Estimated by a model fitted to DFT

Formula & Functional & Remark & Work of separation per unit area [J m⁻²] \\
\hline
tetragonal CuAl2(110) deposited on α2-Ti3Al(10-10) & ML-r2SCAN+rVV10 & - & 3.3 \\
R-3m PdCoO2(0001) on I41/amd Sn(100) & ML-r2SCAN+rVV10 & - & 3.8 \\
rock-salt PaN(100) deposited on orthorhombic ScAlN2(010) [wurtzite (10-10)] & ML-r2SCAN+rVV10 & this method failed a lab check: work of separation & 1.7 \\
P-6m2 WC(10-10) on P-421m BaSe3(101) & ML-r2SCAN+rVV10 & this method failed a lab check: work of separation & 0.9 \\
Fm-3m SrF2(110) on Cmc21 K2S3(100) & ML-r2SCAN+rVV10 & - & 0.3 \\
cubic VN(100) deposited on orthorhombic ScGe2(021) & ML-r2SCAN+rVV10 & - & 1.3 \\
WC-type MoP(10-10) deposited on orthorhombic Ti9Se2(010) & ML-r2SCAN+rVV10 & - & 2.6 \\
I4/mcm Co2B(101) on Fm-3m HoN(100) & ML-r2SCAN+rVV10 & this method failed a lab check: work of separation & 2.4 \\
cubic CoSi2(111) deposited on hexagonal Sr3GaN3(0001) & ML-r2SCAN+rVV10 & this method failed a lab check: work of separation & 2 \\
CsCl-type SmRh(110) deposited on cubic LaSn3(100) & ML-r2SCAN+rVV10 & - & 2.2 \\
fcc Ag(110) deposited on orthorhombic YGe3(001) & ML-r2SCAN+rVV10 & - & 1.6 \\
orthorhombic HfSi2(010) deposited on monoclinic Y2Si2O7(110) & ML-r2SCAN+rVV10 & this method failed a lab check: work of separation & 1.3 \\
cubic ScPt3(100) deposited on tetragonal Zr3Te(110) & ML-r2SCAN+rVV10 & - & 5.3 \\
cubic Cu3Au(100) deposited on α-Ti3SiC2(0001) & ML-r2SCAN+rVV10 & - & 4.4 \\
cubic HfN(100) deposited on cubic Pd13Te3(100) & ML-r2SCAN+rVV10 & - & 3.2 \\
hexagonal InN(11-20) deposited on cubic InP(110) & ML-r2SCAN+rVV10 & - & 1.3 \\
fcc Th(100) deposited on trigonal HfTe2(0001) & ML-r2SCAN+rVV10 & - & 1.6 \\
cubic Laves phase PrPt2(100) deposited on orthorhombic Bi2SiO5(110) & ML-r2SCAN+rVV10 & this method failed a lab check: work of separation & 2.7 \\
P6/mmm TaB2(10-12) on P63/mmc Co(10-10) & ML-r2SCAN+rVV10 & - & 3.7 \\
tetragonal VNi3(112) deposited on hexagonal Co(10-10) & ML-r2SCAN+rVV10 & - & 4.6 \\
orthorhombic Y4C5(010) deposited on tetragonal HfH2(112) & ML-r2SCAN+rVV10 & - & 3.1 \\
Im-3m W(111) on Ibam Ti6Ge5(011) & ML-r2SCAN+rVV10 & - & 4.4 \\
cubic ZrRh3(100) deposited on C15 ZrW2(100) & ML-r2SCAN+rVV10 & - & 5.8 \\
rhombohedral PdCoO2(01-15) deposited on hexagonal NbSi2(0001) & ML-r2SCAN+rVV10 & - & 3.3 \\
fcc Ag(111) deposited on orthorhombic ScAlN2(100) [wurtzite (11-20)] & ML-r2SCAN+rVV10 & this method failed a lab check: work of separation & 1.2 \\
fcc Ni(111) deposited on hexagonal CaAgAs(10-10) & ML-r2SCAN+rVV10 & this method failed a lab check: work of separation & 2.6 \\
orthorhombic HfGeTe4(010) deposited on cubic ZnS(100) & ML-r2SCAN+rVV10 & - & 0.3 \\
Fm-3m Ni(110) on I41/amd YVO4(110) & ML-r2SCAN+rVV10 & this method failed a lab check: work of separation & 1.4 \\
cubic antiperovskite Ca3PN(100) deposited on orthorhombic PbBr2(100) & ML-r2SCAN+rVV10 & - & 1.6 \\
rhombohedral IrF3(10-11) deposited on rock-salt CdO(100) & ML-r2SCAN+rVV10 & - & 1.3 \\
C49 ZrSi2(021) deposited on monoclinic HfSe3(001) & ML-r2SCAN+rVV10 & this method failed a lab check: work of separation & 0.8 \\
P-3m1 Hf2N2S(0001) on R-3m MgB9N(0001) & ML-r2SCAN+rVV10 & - & 1.7 \\